Q: What does ML-r2SCAN+rVV10 shifted to the HSE06 gap give for monoclinic C8H12CaN2O8 (P2, #3)?
A: The index of refraction at 589 nm is 1.6.

Q: What does ML-r2SCAN shifted to the HSE06 gap give for CsK5Cu2O9 (Pnma)?
A: The index of refraction at 589 nm is 2.0.